Values estimated by a neural network for known or invented materials.

ML-r2SCAN+rVV10 with HSE06 band edges run on P4/nmm Ta2Se(001) on Cmce KO(010), fit 2 (remark: this method failed a lab check) finished: electron barrier = 3.16 eV
ML-r²SCAN run on Bi₄GeSe₃ [I4/mmm, no. 139] finished: bulk modulus = 56 GPa
ML-HSE06 run on GeSe₂O₆ [P2₁/c, no. 14], point defect N_O (remark: further charges may be stable) finished: transition level above valence band (+1/0) = 1.34 eV
ML-r²SCAN run on PbYPr [P6₃/mmc, no. 194] finished: plasma frequency = 2.66 eV
ML-r2SCAN+rVV10 with HSE06 band edges run on Sr₂GeSe₄ [Ama2, no. 40], point defect Si_Ge, Δμ at the growth limit of lowest defect ΔHf (remark: further charges may be stable) finished: formation energy with Fermi level in mid gap = 0.11 eV
ML-r²SCAN run on GaY₂Te [Cmcm, no. 63] finished: plasma frequency = 2.69 eV
ML-r2SCAN+rVV10 run on monolayer WSSe (S side down) on HfN(100) finished: unrelaxed work of separation = 1.42 J/m²
an ML model of a learned potential run on amorphous silicon yttrium magnesium oxide (Y/(Si+Y+Mg) = 0.38, Mg/(Si+Y+Mg) = 0.1) finished: density = 3.56 g/cm³
ML-r²SCAN run on GaInCu₂S₄(001) surface [I4̄2m, no. 121] finished: surface energy = 0.40 J/m²
ML-r2SCAN+U run on Co₅NiO₁₂(001) surface [P1̄, no. 2], from the bulk band edges finished: ionization potential = 7.74 eV
ML-r²SCAN run on Y₂Ca₃Si₃O₁₂ [Pccn, no. 56] finished: estimated band gap = 5.25 eV
ML-r²SCAN run on SnO₂(211) surface [Pm3̄m, no. 221] finished: surface energy = 1.00 J/m²
ML-r²SCAN run on SrLa7Mn7BRh [P321] (remark: without LO-TO splitting) finished: top optical phonon = 353 cm⁻¹
ML-r2SCAN with HSE06 band edges run on TiMg₆O₈ [Fm3̄m, no. 225], point defect C_O (remark: further charges may be stable) finished: transition level above valence band (0/-1) = 3.27 eV
ML-r²SCAN run on SnGaZr₄N₂ [P6̄m2, no. 187], point defect V_N⁰, N-rich limit finished: defect formation energy = 4.26 eV
ML-r2SCAN+rVV10 run on In₄Rb₂O₇(010) surface [P2₁/c, no. 14] finished: ionization potential = 4.96 eV